Si1−xGex (x = 0.8125)/Si1−xGex (x = 0.1875) heterojunction on a (001) GaAs substrate by ML-HSE06 with spin–orbit coupling (remark: this method failed a lab check) → electron barrier from the first layer into the second -0.59 eV
orthorhombic Ru5Si3(010)/enargite-type Cu3PSe4(010) stack by ML-r2SCAN+rVV10 with HSE06 band edges (remark: this method failed a lab check) → electron barrier 0.56 eV
Ti4GeSi3 [P21/m], (014) surface by ML-PBEsol → work function 4.36 eV
amorphous S29Se22Sn49 by ML-r2SCAN with HSE06's shift (remark: a learned potential made the glass; this method failed a lab check) → predicted Tauc gap 0.84 eV
C2H8Cl3MnN [P21/c] by ML-r2SCAN+rVV10 → hole mass 14.6 m_e
ScZn3N3 [P63/mmc], Zn on N's site, in the growth that favours it most by ML-r2SCAN with HSE06 band edges (remark: further charges may be stable) → formation energy with Fermi level in mid gap 3.41 eV
SrSc2Zr3O10 [P-1], Zn incorporated on the Sc sublattice (Zn_Sc), under the most favorable growth conditions for the defect by ML-r2SCAN with HSE06 band edges (remark: further charges may be stable) → formation energy with Fermi level in mid gap 0.22 eV
Hf19Mn3SnRh16 [P-62c], (21-30) surface by ML-r2SCAN → surface energy 2.07 J/m²
In(101) on TiSi2(111) (C54 structure) by ML-r2SCAN+rVV10 (remark: this method failed a lab check) → work of separation 1.25 J/m²
Ga3AlO6 [P-1], Al and Ga on each other's sites, charge: 0 by ML-r2SCAN → energy to exchange two nearby atoms 0.03 eV
In5ScP6 [C2/m], neutral In vacancy, In-rich by ML-r2SCAN → defect formation energy 2.39 eV
Y2Rh3ZnGa4 [I-42m] by ML-r2SCAN → predicted band gap 0.00 eV
Zn0.4375Cd0.5625S/Hg0.625Zn0.375S on GaAs(001) by ML-HSE06 with spin–orbit coupling (remark: this method failed a lab check) → hole barrier from the first layer into the second -0.43 eV
RhZr3 [P4/nmm] by ML-r2SCAN → plasma frequency 4.12 eV
Gd3GaO6 [Cmc21], (110) surface by ML-RPBE → adsorption energy of H by RPBE 0.92 eV
amorphous As12Si88 by ML-HSE06 (remark: a learned potential made the glass) → predicted gap without tail states 2.05 eV
BaLaAuTeSe2 [Cmcm], interstitial Na, in the growth that favours it most by ML-r2SCAN+rVV10 with HSE06 band edges (remark: further charges may be stable) → formation energy with Fermi level in mid gap 1.35 eV
Sb2Te3 [Pnma], Te and Sb on each other's sites, charge: 0 by ML-r2SCAN+rVV10 → energy to exchange two nearby atoms 1.08 eV
PbFCl-type LaSF(101) grown on cubic ScPdSb(110) by ML-r2SCAN+rVV10 with HSE06 band edges → valence offset (film less substrate) -2.70 eV
In0.25Al0.4375Ga0.3125As0.5P0.5/In0.4375Al0.1875Ga0.375P heterojunction on a (001) GaAs substrate by ML-HSE06 with spin–orbit coupling (remark: this method failed a lab check) → electron barrier from the first layer into the second 0.03 eV
CeTi8MnAl4 [P-42m], (110) surface by ML-r2SCAN → surface energy 1.76 J/m²
tetragonal ZrO2(100) grown on cubic ScF3(110), fit 2 by ML-r2SCAN+rVV10 with HSE06 band edges → valence offset (film less substrate) 2.62 eV
Ca2Be19N14 [P1] by ML-r2SCAN → static permittivity 12.7
potassium hexafluoroarsenate (KAsF6) [C2/m] by ML-r2SCAN0 → electronic permittivity 1.86